Read every value below as a machine-learned estimate of what the stated method would give, not as a calculation or measurement. Some random noise has been added.

Using ML-estimated DFT-HSE06, we find that the interstitial trapping energy (energy before capture minus energy after, neutral charge states throughout) for interstitial O bound to a vacancy with one B on neighbouring lattice sites in α-Ge is 2.3 eV.
This section concerns a boron–gold defect pair (B_Ge–Au_Ge) in zinc blende Si0.5Ge0.5 (F-43m, No. 216, ordered mixed crystal), whose complex binding energy (neutral defects, positive means attraction) in ML-estimated DFT-HSE06 is 0.47 eV.
For the neutral-interstitial binding energy of an interstitial Au atom added to a dopant-vacancy complex of composition In4V in α-germanium, ML-estimated DFT-HSE06 yields 2.9 eV.
Property: overall binding energy; system: a vacancy whose nearest neighbours include one In and one As in diamond-cubic germanium (No. 227) (remark: all defects neutral); ML-estimated DFT-HSE06 value: 2.5 eV.
